Machine-learning estimates, not calculations

Pnnm CaBr2(010) on Cmcm BaPdS2(110) by estimated r2SCAN+rVV10 => interfacial work of separation 0.41 J/m²
TaO$_2$ (110) deposited on Ba$_2$ZnAs$_2$ (010) by estimated r2SCAN+rVV10 (remark: this method failed a lab check: work of separation) => interfacial work of separation 0.91 J/m²
Be (0001) deposited on Nb (100) by estimated r2SCAN+rVV10 => interfacial work of separation 3.56 J/m²
NiB (010) deposited on MoSe$_2$ (0001) by estimated r2SCAN+rVV10 (remark: this method failed a lab check: work of separation) => interfacial work of separation 0.79 J/m²